{"compound": "Cu11Ir6NiScZr10", "space_group": "No. 12", "method": "ML-r2SCAN", "imaginary part of the dielectric function at 633 nm": 21.4}
{"compound": "Bi3Zn2Nb3O14", "space_group": "R-3m", "method": "ML-r²SCAN shifted to the HSE06 gap + SOC", "maximum theoretical PV efficiency for a 0.5-micrometer-thick absorber (direct absorption only) [%]": 4.6}